Task: estimate the ML-DFT (r2SCAN) result for tetragonal Ti$_{5}$NiY (P4/mmm).
Answer: maximum ρλ over the transport axes 31.3 ×10⁻¹⁶ Ω m²

Task: estimate the ML-DFT (r2SCAN) result for triclinic Ni$_{4}$Ca$_{3}$Sr$_{2}$ (P1).
Answer: maximum ρλ over the transport axes 46.5 ×10⁻¹⁶ Ω m²

Task: estimate the ML-DFT (r2SCAN) result for tetragonal Al$_{4}$Pt$_{3}$CuCa$_{2}$ (P$\bar{4}$m2).
Answer: maximum ρλ over the transport axes 24.4 ×10⁻¹⁶ Ω m²

Q: What does ML-DFT (r2SCAN) give for tetragonal BiRh$_{2}$La$_{5}$ (I4/mcm)?
A: The maximum ρλ over the transport axes is 36.2 ×10⁻¹⁶ Ω m².

Task: estimate the ML-r2SCAN+rVV10 result for the barium nickel zirconium sulfide BaNiZrS₃ (P2₁/m).
Answer: maximum ρλ over the transport axes 464 ×10⁻¹⁶ Ω m²

Task: estimate the ML-DFT (r2SCAN) result for monoclinic Sc$_{2}$Pd$_{3}$Au$_{2}$ (Cm).
Answer: maximum ρλ over the transport axes 20.7 ×10⁻¹⁶ Ω m²

Task: estimate the ML-DFT (r2SCAN) result for Mg3Cu2RhSc3 (P-62m).
Answer: maximum ρλ over the transport axes 17.6 ×10⁻¹⁶ Ω m²

Task: estimate the ML-DFT (r2SCAN) result for Na2La10Cu6Pd3 (P4mm).
Answer: maximum ρλ over the transport axes 45.4 ×10⁻¹⁶ Ω m²

Task: estimate the ML-DFT (r2SCAN) result for Y2FeNi (Amm2).
Answer: maximum ρλ over the transport axes 47.4 ×10⁻¹⁶ Ω m²

Q: What does ML-r2SCAN+rVV10 give for tetragonal V$_{2}$Cu$_{5}$Te$_{14}$Pd$_{7}$ (P4/mmm)?
A: The maximum ρλ over the transport axes is 60 ×10⁻¹⁶ Ω m².

Q: What does ML-DFT (r2SCAN) give for orthorhombic Cu$_{2}$Ga$_{2}$Co (Immm)?
A: The maximum ρλ over the transport axes is 20.7 ×10⁻¹⁶ Ω m².

Q: What does ML-DFT (r2SCAN) give for tetragonal Al$_{4}$Au$_{3}$CuSr$_{2}$ (P$\bar{4}$m2)?
A: The maximum ρλ over the transport axes is 30.3 ×10⁻¹⁶ Ω m².

Task: estimate the ML-DFT (r2SCAN) result for tetragonal Zn$_{5}$InTi$_{4}$ (P4/m).
Answer: maximum ρλ over the transport axes 34.1 ×10⁻¹⁶ Ω m²

Q: What does ML-DFT (r2SCAN) give for rhombohedral Ca$_{2}$La$_{3}$ (R3c)?
A: The maximum ρλ over the transport axes is 55 ×10⁻¹⁶ Ω m².

Task: estimate the ML-r2SCAN+rVV10 result for orthorhombic ZrSrTe$_{3}$ (Pnma).
Answer: maximum ρλ over the transport axes 547 ×10⁻¹⁶ Ω m²

Q: What does ML-DFT (r2SCAN) give for tetragonal In$_{3}$Au$_{4}$GaCa$_{2}$ (P$\bar{4}$m2)?
A: The maximum ρλ over the transport axes is 30.6 ×10⁻¹⁶ Ω m².

Task: estimate the ML-DFT (r2SCAN) result for hexagonal Mg$_{4}$Ni$_{6}$Y (P$\bar{6}$m2).
Answer: maximum ρλ over the transport axes 17.0 ×10⁻¹⁶ Ω m²

Task: estimate the ML-DFT (r2SCAN) result for orthorhombic CaNi$_{4}$Te$_{7}$Ir$_{2}$ (Imma).
Answer: maximum ρλ over the transport axes 45.6 ×10⁻¹⁶ Ω m²

Task: estimate the ML-DFT (r2SCAN) result for monoclinic RuY$_{3}$In (P2$_{1}$/m).
Answer: maximum ρλ over the transport axes 47.9 ×10⁻¹⁶ Ω m²

Task: estimate the ML-DFT (r2SCAN) result for monoclinic Ag$_{8}$Mg$_{2}$Y (C2/m).
Answer: maximum ρλ over the transport axes 19.7 ×10⁻¹⁶ Ω m²

Q: What does ML-DFT (r2SCAN) give for tetragonal MgLa$_{2}$Sb$_{2}$ (I4/mmm)?
A: The maximum ρλ over the transport axes is 80 ×10⁻¹⁶ Ω m².

Task: estimate the ML-DFT (r2SCAN) result for monoclinic BiAu$_{6}$Ni$_{2}$ (C2/m).
Answer: maximum ρλ over the transport axes 18.3 ×10⁻¹⁶ Ω m²

Task: estimate the ML-DFT (r2SCAN) result for monoclinic TiVHgB$_{6}$Au (C2/m).
Answer: maximum ρλ over the transport axes 52 ×10⁻¹⁶ Ω m²

Task: estimate the ML-DFT (r2SCAN) result for hexagonal Ga$_{2}$Mn$_{3}$Dy$_{3}$Si (P$\bar{6}$2m).
Answer: maximum ρλ over the transport axes 90 ×10⁻¹⁶ Ω m²